{"compound": "Li4Mn3Te8", "space_group": "R-3m, no. 166", "method": "ML-r2SCAN+rVV10", "electronic density of states at the Fermi level N(EF) [per eV per atom]": 0.358}
{"compound": "Rb3ScSe3Te3Y2", "space_group": "P-1, no. 2", "method": "ML-r2SCAN with spin–orbit coupling", "valence-band spin-splitting strength αv [eV Å]": 0.0000}
{"compound": "MgMnNNi2", "space_group": "P4/mmm, no. 123", "method": "ML-r2SCAN meta-GGA", "longitudinal sound velocity [km/s]": 6.49}
{"compound": "W3TeI3Cl4", "space_group": "P3m1", "method": "ML-r2SCAN+rVV10 shifted to the HSE06 gap", "long-wavelength birefringence": 0.269}
{"compound": "GeO3Ra", "space_group": "Pbcm, no. 57", "method": "ML-r2SCAN meta-GGA", "energy spacing of the two uppermost valence bands [eV]": 0.000}
{"compound": "F7MgSrW", "space_group": "P21/c, no. 14", "method": "ML-r2SCAN+U shifted to the HSE06 gap", "energy at which direct absorption first reaches 1 per micrometre [eV]": 5.83}
{"compound": "Zr7Cr9Ni18Sn2Ir12", "space_group": "P-3m1", "method": "ML-r2SCAN meta-GGA", "incompressibility K [GPa]": 208}
{"compound": "Tl4GeTe2Se", "space_group": "I4/mcm", "method": "ML-r2SCAN+rVV10", "electronic density of states at the Fermi level N(EF) [per eV per atom]": 0.0173}
{"compound": "As2MgSn", "space_group": "I-42d, no. 122", "method": "ML-HSE06 hybrid DFT", "estimated E_gap with SO coupling [eV]": 1.22}
{"compound": "C31Si29", "space_group": "Cm, no. 8", "method": "ML-r2SCAN meta-GGA", "elastic modulus (E) [GPa]": 469}
{"compound": "AuCa2Cu3Sb4", "space_group": "P-4m2, no. 115", "method": "ML-r2SCAN meta-GGA", "R_min at the reflectivity dip [%]": 39.9}
{"compound": "MoNi2Pd", "space_group": "I-4m2, no. 119", "method": "ML-r2SCAN meta-GGA", "lowest bare plasma energy over all polarisations [eV]": 3.54}